junction between InAs1−xPx (x = 0.625) and Al0.5625Ga0.4375As0.5Sb0.5 on GaAs0.375Sb0.625(001); ML-HSE06 + SOC (remark: this method failed a lab check); valence band offset ΔEv (positive if lower in Al0.5625Ga0.4375As0.5Sb0.5): -0.4 eV
In0.1875Ga0.8125Sb/Si0.75Ge0.25 on GaAs(001); ML-HSE06 + SOC (remark: this method failed a lab check); valence band offset ΔEv (positive if lower in Si0.75Ge0.25): 1.1 eV